Learned estimates of DFT results for known or invented materials:

Calculations on LaY$_3$Te$_6$Mo$_2$O$_{24}$ in Pnma with ML-DFT-r2SCAN yield a mean electron mass of 4.4 electron masses.

Calculations on ordered NaI$_{0.5}$Cl$_{0.5}$ in I-42d with ML-r2SCAN+rVV10 yield a mean electron mass of 0.37 electron masses.

Calculations on Ca5SnSb2Te4 in C2/m with ML-r2SCAN+rVV10 yield a mean electron mass of 0.29 electron masses.

With ML-DFT-r2SCAN, we obtain for NaCuPdO4 in Imma a mean electron mass of 2.73 electron masses.

With ML-r2SCAN, without spin-orbit coupling, over all directions, we obtain for In$_2$MgGeN$_4$ in C2 a mean electron mass of 0.164 electron masses.

Calculations on HfTaMoO6 in P-31c with ML-r2SCAN+U yield a mean electron mass of 1.68 electron masses.

With ML-DFT-r2SCAN, we obtain for Sr(SSiN)2 in C2/c a mean electron mass of 0.82 electron masses.

With ML-DFT-r2SCAN, we obtain for Ti$_6$Bi$_7$SrO$_{24}$ in P1 a mean electron mass of 4.3 electron masses.